Crystal & Space group & System & Theory & Heat of solution ΔH_sol from the pure element [eV] \\
\hline
C & P6_3/mmc & dilute F_{C} center & ML-r2SCAN+rVV10 & 4.60 \\